Estimated by a model fitted to DFT

[ML-estimated HSE06] o-HfO2 (Pca21), W at a site normally held by Hf immediately neighbouring one C atom in place of a host O atom (remark: shallow levels aren't counted): +8/+6 thermodynamic level below the CBM = 4.48 eV
[ML-estimated HSE06] 4H-SiC, nearest-neighbor pair of a Co interstitial and Pt replacing a C atom: binding energy of the pair in charge state -1 = 1.7 eV
[estimated HSE06] α-Al2O3, Mn_i defect as a nearest neighbour of an extra Co atom between lattice sites: binding energy of the complex formed via Co_i(+1) + Mn_i(+1) → Co_i–Mn_i(+2) = 0.29 eV
[ML-predicted HSE06] c-Si, nearest-neighbor pair of a Co_i interstitial and carbon in place of one silicon atom: neutral complex dissociation energy = 0.08 eV